Machine-learned estimates follow: all values approximate what the named method would give, and none is a calculation or measurement. Some random noise has been added.

We consider the first-neighbour pair formed by tellurium at a site normally held by Se and substitutional copper on the W site in 1L WSe2, for which the ML-estimated DFT-HSE06 neutral binding energy (referenced to the two isolated neutral defects, positive if pairing is favoured) is 0.77 eV.
In the case of bismuth substituting for Ge sitting between the Nb5Si3 film and the Ge (111) surface (remark: an idealized interface), the best-site segregation energy from ML-estimated DFT-r2SCAN is about -1.43 eV.
The relaxed work of separation (cost per unit area of detaching the film, with the impurity on the more favourable face) for W (110) deposited over 1.2e15 sulfur atoms per square centimetre on CrB-type NbB (010) (remark: not checked against measurements), according to ML-estimated DFT-r2SCAN, is 2.0 J/m2.
The ML-estimated DFT-r2SCAN number for the interface segregation energy of an interstitial silver atom at the junction of a-Hf2La2O7 and Si (001) (remark: an idealized interface; a learned potential made the glass) is -1.6 eV.
Next is aluminum on a host lattice site placed at the Nb2Se (relaxed from COD 2106860)-on-Si (001) interface (remark: an idealized interface), where ML-estimated DFT-r2SCAN puts the interfacial segregation energy at -1.9 eV.
Here the overall cluster binding energy (all species neutral, positive when more stable than the fully separated parts) for a vacancy whose nearest neighbours include one Mg and two B in Si is given by ML-estimated DFT-HSE06 as 3.3 eV.
Question: For Ni (001) in contact with Ga2O3 (010) (β-gallia type) across an interface containing 6.5e14 atoms/cm² of nitrogen (remark: this method failed a lab check: a work of adhesion's change between two substrates), what is the film-substrate work of separation (including relaxation, with the impurity remaining on the surface where it is more stable) in ML-estimated r²SCAN+rVV10? Answer: 1.3 J/m2.
If you need the binding energy (positive if they attract) (between neutral defects) for a defect pair of a Si-on-Y substitution and a F-on-O substitution in cubic O3Y2, ML-estimated DFT-HSE06 gives about 0.84 eV.
